strontium tin phosphide (SrSnP2) (#122) | ML-HSE06 | electronic dielectric constant: 8.4
Ta2Zn3Co12Au (P21/m) | ML-r²SCAN | plasma frequency: 2.94 eV
thallium lanthanum oxide (TlLa3O6) (#36) | ML-r²SCAN | mh*: 3.9 m_0
Sc3Co3Ga8 (Immm) | ML-r²SCAN | plasma frequency: 2.50 eV
Ir4CuAl5ScY2 (#160) | ML-r²SCAN | bulk elastic modulus: 141 GPa
a-Mg21Si11.8Ta9.3O38.2N19.7 | ML-HSE06 (remark: a learned potential made the glass) | predicted gap with tail states: 3.84 eV
Hf-Al-Ca-In compound HfAlCa2In (#38) | ML-r²SCAN | plasma frequency: 2.94 eV
strontium magnesium tungsten nitride (Sr2MgWN4) (#70) | ML-r²SCAN | electronic dielectric constant: 5.09